# Output of a DFT surrogate for materials that may not exist (not first-principles results)

amorphous Ir81B12Al7; ML-r²SCAN (remark: a learned potential made the glass); density: 15.62 g/cm³